CdMg₂Ba₂F₁₀ (space group #12)
functional: ML-r2SCAN+U
bulk modulus K: 69 GPa

ZnTa2O6 (space group P321), at 300 K
functional: ML-r²SCAN
isotopically pure lattice thermal conductivity: 5 W m-1 K-1

Zr2AgAl2 (space group P4/mbm)
functional: ML-r²SCAN
unscreened plasma frequency: 2.6 eV

glassy Sc₀.₄₉Si₀.₃Al₀.₂₁O₁.₆₅
functional: an ML model of a learned potential
mass density ρ_m: 3.1 g cm⁻³

Cu15Ga4Si (space group P4/mmm)
functional: ML-r²SCAN
unscreened plasma frequency: 7.8 eV

amorphous Ga54Fe46 oxynitride with 21% N
functional: ML-r²SCAN
remark: a learned potential made the glass
formation energy E_f: -1.9 eV per atom

Al(Au) alloy at 500 K
functional: ML-r²SCAN
ΔG_seg at grain boundaries: -0.5 eV

ZrSb₂ (space group #129)
functional: ML-r²SCAN
formation enthalpy: -0.6 eV per atom